These calculated values have been blurred a little, so none is exact.

In the approximate hybrid DFT (HSE06) description of a N substitutional paired with a Sn substitutional (N_C–Sn_C) in diamond (carbon), the association energy for neutral defects (positive if bound) is 1.7 eV.
Checked the approximate hybrid DFT (HSE06) association energy for neutral defects (positive if bound) for a Si atom occupying an Al lattice site paired with an O vacancy (Si_Al–V_O) in rhombohedral lanthanum aluminate (No. 167) and got about -0.49 eV.
We report the approximate hybrid DFT (HSE06) association energy for neutral defects (positive if bound) for a Ge atom occupying a Si lattice site paired with a C vacancy (Ge_Si–V_C) in 4H-silicon carbide as about 0.25 eV.
The association energy for neutral defects (positive if bound) obtained with approximate hybrid DFT (HSE06) for an Al atom occupying a Hf lattice site paired with a Mg atom occupying a Hf lattice site (Al_Hf–Mg_Hf) in ferroelectric orthorhombic hafnium oxide (remark: the host may rearrange around Al_Hf–Mg_Hf(0); the host may rearrange around Mg_Hf(0)) is about 1.42 eV.
For a La atom occupying an Al lattice site paired with an O interstitial (La_Al–O_i) in alpha-alumina, the association energy for neutral defects (positive if bound) at the approximate hybrid DFT (HSE06) level of theory is about 0.5 eV.
Property: association energy for neutral defects (positive if bound); system: an O atom occupying a N lattice site paired with a Zn atom occupying a Ga lattice site (O_N–Zn_Ga) in wurtzite gallium nitride; approximate hybrid DFT (HSE06) value: about 3.81 eV.
Next is Mg on Ga's site next to O on P's site in zinc-blende GaP (F-43m), where approximate hybrid DFT (HSE06) puts the association energy for neutral defects (positive if bound) at about 2.98 eV.
